Estimates, from a fitted model

# ML-estimated fundamental band gap [eV]; ML-estimated thermal conductivity [W/(m K)]; ML-estimated volume per atom [Å³]; ML-estimated modulus of rigidity [GPa]
Ba3Er2(AsS4)4, 2.5, 1.0, 25.4, 16.3
Rb2W3Se3O16, 3.6, 1.6, 15.50, 23.9
Bi2S1.2Se1.8, 0.41, 1.0, 27.2, 21.2
BiCuOS0.44Se0.56, 0.9, 0.8, 16.87, 35.9
Ca0.92Ba0.08Zn2N2, 1.8, 6.0, 12.71, 85
Yb0.11Cu1.89O, 2.3, 2.6, 12.97, 20.1
GeTiSe3, 0.66, 1.5, 22.8, 19.8
KMnC6Br3O3, 3.5, 1.8, 21.3, 7.0
K2Zn6Ga2SnAs8, 1.0, 1.5, 23.1, 26.3
Yb2Hf2O7, 3.9, 2.7, 12.49, 97
Eu2B4.7N0.3ClO9, 3.2, 4.8, 11.68, 47.6
CuMg2InSe4, 1.8, 2.6, 25.2, 18.9
In2Ge2Se7, 1.9, 1.1, 27.2, 14.1
SrLa0.3Bi0.7ClO2, 3.5, 1.1, 19.80, 24.9
La4Te3S4, 1.3, 1.7, 28.3, 26.4
Ga0.995Si0.005S, 2.6, 10, 21.6, 20.5
Zr0.7Pb0.3NCl, 2.3, 2.8, 18.96, 26.7
SrIrO2I, 1.6, 2.1, 19.72, 27.0
Rb3Eu2HoCl10, 3.1, 0.8, 32.1, 10.4
Mo0.3W0.7S2, 2.0, 80, 17.77, 41.9
Pb0.9978Ba0.0022S, 0.40, 2.3, 26.2, 30.0
SrZr0.25Ti0.75N2 (P4/nmm, #129), 1.6, 4.5, 14.82, 55
Ca0.5Ag1.5FeClO3, 1.7, 1.4, 15.02, 25.2
MgGe0.05O0.95, 6.6, 19, 9.53, 122